Estimates, from a fitted model

# ML-estimated room-temperature thermal conductivity [W/(m K)]
InH4Fe7O14: 4.75
Fe3As2O9: 5.6
Rb3NbSe4: 0.79
Ca4GdB3Te10: 0.86
Er2Lu2Al2Ge6O21: 3.54
Gd0.98Zr0.02VO4: 8.0
Nd5Dy5ReO17: 1.69
CoClS3: 3.04